Estimated by a model fitted to DFT

ML-r²SCAN+rVV10 run on Imma BaAg2(011)/I-42d CuInSe2(110) (remark: this method failed a lab check: work of separation) finished: work of separation = 1.16 J/m²